Estimated by a model fitted to DFT

| Compound | Method | Remark | W_sep [J m-2] |
|---|---|---|---|
| P-62m CaAgAs(0001) on P-3m1 SrMg2N2(0001) | surrogate r²SCAN+rVV10 | - | 0.78 |
| Im-3m V(111) on top of Pnma PdSi(011) | surrogate r²SCAN+rVV10 | - | 4.7 |
| P6₃/mcm Hf₅Ge₃(0001) on top of R-3m RbErO₂(10-14) | surrogate r²SCAN+rVV10 | this method failed a lab check: work of separation | 1.62 |
| Pm-3m NdB₆(111) on top of Pnnm Pd₂B(101) | surrogate r²SCAN+rVV10 | - | 2.17 |
| P4/mmm FePt(101) on top of I4/mcm CuAl₂(101) | surrogate r²SCAN+rVV10 | - | 3.53 |
| I4/m Ta4N5(100) on Fm-3m SrF2(111) | surrogate r²SCAN+rVV10 | this method failed a lab check: work of separation | 1.43 |
| Pm-3m ThRh3(100) on I4/m Ti4O5(001) | surrogate r²SCAN+rVV10 | - | 3.78 |
| P6/mmm HfB₂(10-11) on top of I4/mmm MoSi₂(001) | surrogate r²SCAN+rVV10 | - | 3.4 |
| Fm-3m TaN(100) on Pa-3 MgSe2(110) | surrogate r²SCAN+rVV10 | this method failed a lab check: work of separation | 1.65 |
| Al(001) coating on CuAl2-type Ta₂Si(112) | surrogate r²SCAN+rVV10 | this method has passed no lab check, and failed one on pairs that react | 3.2 |
| P2₁3 RuGe(100) on top of R-3m GaGeTe(0001) | surrogate r²SCAN+rVV10 | - | 0.82 |
| Cmcm ScSi(010) on top of Fd-3m HfMo₂(110) | surrogate r²SCAN+rVV10 | - | 3.13 |
| Fm-3m TaC(100) on top of Pnma BaI₂(001) | surrogate r²SCAN+rVV10 | this method failed a lab check: work of separation | 0.48 |
| Pm-3m NbRh₃(111) on top of P4₂/mnm MoO₂(100) | surrogate r²SCAN+rVV10 | - | 2.47 |
| P42/mnm V8N(100) on Pm-3n Mo3Ga(110) | surrogate r²SCAN+rVV10 | - | 5.72 |
| P6₃/mcm Hf₅Ge₃(10-10) on top of Cmcm Hf₃AlN(010) | surrogate r²SCAN+rVV10 | - | 4.08 |